compound & symmetry & system & theory & remark & result \\
\hline
Sc-Al-Ga compound Sc$_3$AlGa$_3$ & C2/m, No. 12 & - & ML-r²SCAN & - & electron-phonon resistivity at 300 K 65 μΩ cm \\
potassium rubidium erbium oxide K$_3$RbEr$_4$O$_8$ & Amm2, No. 38 & (140) slab & ML-r2SCAN+rVV10 & - & surface energy per unit area 0.94 J m-2 \\
largely disordered Tc$_3$Zr on an a-ZrO$_2$ substrate, with 4.5 interfacial O atoms per nm² & - & - & ML-r²SCAN & a learned potential made the glass & rigid work of separation 3.88 J m-2 \\
3C-SiC (001)/Zr$_2$Si interface & - & - & ML-r2SCAN with HSE06 band edges & this method failed a lab check & Schottky barrier to the conduction band 0.46 eV \\
c-BN (001)/LaGa$_2$ interface & - & - & ML-r2SCAN with HSE06 band edges & this method failed a lab check & Schottky barrier to the conduction band 3.28 eV \\
W-Ir-Ga compound W$_6$IrGa & Pm$\bar{3}$, No. 200 & - & ML-r²SCAN & - & modulus of elasticity in shear 147 GPa \\
Ti$_5$Si$_4$ (001) deposited on Pt$_2$B (0001) & - & - & ML-r2SCAN+rVV10 & this method failed a lab check & work of separation (WoS) 4.19 J m-2 \\
In2SbAlAs4 & I-4 & - & ML-r²SCAN & - & predicted band gap E$_g$ 0.11 eV \\
lithium calcium tin arsenide LiCa$_5$SnAs$_5$ & Pnma, No. 62 & (001) slab, from the bulk band edges & ML-r2SCAN+rVV10 & - & VBM depth below vacuum 2.86 eV \\
Re (0001)/AlPO$_4$ (10$\bar{1}$2) (berlinite type) & - & - & ML-r2SCAN+rVV10 with HSE06 band edges & - & Schottky barrier to the conduction band 2.86 eV \\
Cs$_3$Na$_6$Er$_2$Au$_2$Br$_{23}$ & P2$_1$/c, No. 14 & temperature: 300 & ML-r2SCAN+rVV10 & - & isotope-pure κ$_{ph}$ at T = 300 K, averaged over directions (BTE, r2SCAN) 0.274 W/mK \\
tantalum osmium germanide TaOsGe & Pmma, No. 51 & (001) slab & ML-r2SCAN+rVV10 & - & vacuum work function 4.70 eV \\